1. CaCu3Rh4O12 (Im-3): ML-r²SCAN reflectivity at 650 nm 34 %
2. Ca2Rh2Ge3 (Pmmn): ML-r²SCAN reflectivity at 650 nm 48 %
3. Zr4NiTi (I422): ML-r²SCAN reflectivity at 650 nm 62 %
4. Hf4CuSc (P63/mcm): ML-r²SCAN reflectivity at 650 nm 55 %
5. PrIr2Si (I41/amd): ML-r²SCAN reflectivity at 650 nm 54 %
6. Au2Ge3Ga (Fmmm): ML-r²SCAN reflectivity at 650 nm 67 %
7. Lu4S3 (R-3m): ML-r²SCAN+rVV10 reflectivity at 650 nm 66 %
8. Mg3CuIrPt (R-3m): ML-r²SCAN reflectivity at 650 nm 67 %
9. Mg3Rh4Ga (I4/mmm): ML-r²SCAN reflectivity at 650 nm 53 %
10. Zn2PtGe (P21/m): ML-r²SCAN reflectivity at 650 nm 61 %
11. Sc6HSb (P4/mmm): ML-r²SCAN reflectivity at 650 nm 49 %
12. Zr31VN32 (Pm-3m): ML-r²SCAN reflectivity at 650 nm 83 %
13. Y5W2Ag2 (Cmce): ML-r²SCAN reflectivity at 650 nm 55 %
14. Dy2Pt4Ge3Ga (P-4m2): ML-r²SCAN reflectivity at 650 nm 54 %
15. Ca3Mg2Mn (C2/c): ML-r²SCAN reflectivity at 650 nm 68 %
16. Hf2Cu2Mg (Cmmm): ML-r²SCAN reflectivity at 650 nm 59 %
17. La2Mg4CuTi (Amm2): ML-r²SCAN reflectivity at 650 nm 64 %
18. Sr2CuGe3 (Pmm2): ML-r²SCAN reflectivity at 650 nm 40 %
19. Hf6NbIn2 (P-62m): ML-r²SCAN reflectivity at 650 nm 55 %
20. La5S7 (Pm): ML-r²SCAN reflectivity at 650 nm 16 %
21. Sr2Fe5Co5As2Rh2 (I4/mmm): ML-r²SCAN reflectivity at 650 nm 56 %
22. Y5Ga2As (I4/mcm): ML-r²SCAN reflectivity at 650 nm 52 %
23. Y6Zn6Ga3Si10Ni12 (R3m): ML-r²SCAN reflectivity at 650 nm 47 %
24. Zr4VSi3 (I4/mcm): ML-r²SCAN reflectivity at 650 nm 51 %